Estimates for ideal, clean interfaces

[ML-estimated r2SCAN+rVV10] P4/mmm MnGa(001) on Pnma LaAsTe(001) (remark: this method failed a lab check: work of separation): work of separation = 1.8 J/m²
[ML-estimated r2SCAN+rVV10] P6₃/mmc Be(0001) on R-3m GeSb₂Te₄(0001) (remark: this method failed a lab check: work of separation): work of separation = 0.4 J/m²
[ML-estimated r2SCAN+rVV10] GaN(10−10) with an In(101) overlayer (remark: this method failed its lab check): work of separation = 1.3 J/m²
[ML-estimated r2SCAN+rVV10] F-43m CdS(110) on P4₂/mnm MgH₂(101): work of separation = 0.7 J/m²
[ML-estimated r2SCAN+rVV10] Pnma PtSi(101) on P6₃/mmc Zr(10-10): work of separation = 4.1 J/m²
[ML-estimated r2SCAN+rVV10] P6₃/mmc Ho(10-10) on P4mm PbTiO₃(100) (remark: this method failed a lab check: work of separation): work of separation = 2.8 J/m²
[ML-estimated r2SCAN+rVV10] C2/m Pt₃Si(10-1) on Pm-3m Fe₄N(110): work of separation = 4.5 J/m²
[ML-estimated r2SCAN+rVV10] P-3m1 Sb₂Te(0001) on P6/mmm SrAg₅(10-10): work of separation = 1.1 J/m²
[ML-estimated r2SCAN+rVV10] CoSi(110) with an Al₃Sc(111) overlayer (remark: this method has passed no lab check, and failed one on pairs that react): work of separation = 2.6 J/m²
[ML-estimated r2SCAN+rVV10] P6₃/mmc La(0001) on P2₁3 PdGa(110): work of separation = 2.9 J/m²
[ML-estimated r2SCAN+rVV10] Ni₂Si(100) with a Rh(001) overlayer (remark: this method has passed no lab check, and failed one on pairs that react): work of separation = 4.4 J/m²
[ML-estimated r2SCAN+rVV10] Pm-3m SmRh(110) on P4₁32 Mo₃Al₂C(110): work of separation = 3.3 J/m²
[ML-estimated r2SCAN+rVV10] P4/mbm Mo₃B₂(110) on I-42d ZnCN₂(110) (remark: this method failed a lab check: work of separation): work of separation = 1.5 J/m²
[ML-estimated r2SCAN+rVV10] R-3m HgIn(01-12) on F-43m CdSe(110) (remark: this method failed a lab check: work of separation): work of separation = 0.6 J/m²
[ML-estimated r2SCAN+rVV10] P4mm PbTiO₃(100) on Pna2₁ ZnCl₂(100): work of separation = 0.8 J/m²
[ML-estimated r2SCAN+rVV10] F-43m AlSb(110) on Pm-3m Ca3SnO(100): work of separation = 0.9 J/m²
[ML-estimated r2SCAN+rVV10] I4/mmm TiGa3(001) on Pm-3m RuAl(111): work of separation = 4.7 J/m²
[ML-estimated r2SCAN+rVV10] Fm-3m Yb(110) on Fd-3m LaPt₂(110): work of separation = 2.6 J/m²
[ML-estimated r2SCAN+rVV10] R-3m Y₂C(10-14) on Fd-3m HfW₂(100): work of separation = 3.2 J/m²
[ML-estimated r2SCAN+rVV10] P42/mnm Ti2N(111) on Fm-3m RbCl(100) (remark: this method failed a lab check: work of separation): work of separation = 0.6 J/m²
[ML-estimated r2SCAN+rVV10] Pn-3m SiC₂N₄(100) on P-3m1 SnSe₂(0001): work of separation = 0.2 J/m²
[ML-estimated r2SCAN+rVV10] Pm-3m HfIr3(100) on P42/ncm AuI(001) (remark: this method failed a lab check: work of separation): work of separation = 1.3 J/m²
[ML-estimated r2SCAN+rVV10] P21/m ZrSe3(001) on P42/nmc ZrO2(001): work of separation = 0.3 J/m²
[ML-estimated r2SCAN+rVV10] Pm-3m YPd₃(110) on Fddd Sc₂Te₃(001) (remark: this method failed a lab check: work of separation): work of separation = 1.9 J/m²